Approximate values from a learned model for real and hypothetical materials (not first-principles results):

We ran ML-DFT (r2SCAN) on a GaZn2LiS4(101) slab (space group I-42m, No. 121) (from the bulk band edges) and found that its ionization potential (IP) is 6.37 eV. When a CdRb2O2(105) slab (space group I4/mmm, No. 139) (from the bulk band edges) is calculated with ML-hybrid DFT (HSE06), the ionization potential (IP) is 4.12 eV. When the (100) surface of CdInPSe (space group C2) (from the bulk band edges) is calculated with ML-r2SCAN+rVV10, the ionization potential (IP) is 5.57 eV. When a ZnBe2Mg3O6(010) slab (space group P-1, No. 2) (from the bulk band edges) is calculated with ML-hybrid DFT (HSE06), the ionization potential (IP) is 6.36 eV. When the (2-21) surface of Sr2Mn2V2P2O11F5 (space group P-1) (from the bulk band edges) is calculated with ML-hybrid DFT (HSE06), the ionization potential (IP) is 7.07 eV. When a LiBrO3(100) slab (space group Pna2_1, No. 33) (from the bulk band edges) is calculated with ML-DFT (r2SCAN), the ionization potential (IP) is 7.43 eV. When a Ho2FeS4(110) slab (space group Fd-3m, No. 227) (from the bulk band edges) is calculated with ML-hybrid DFT (HSE06) (remark: 4f levels left out), the ionization potential (IP) is 5.87 eV. When a ZrHf6ThO16(001) slab (space group P-42m, No. 111) (from the bulk band edges) is calculated with ML-hybrid DFT (HSE06), the ionization potential (IP) is 8.91 eV.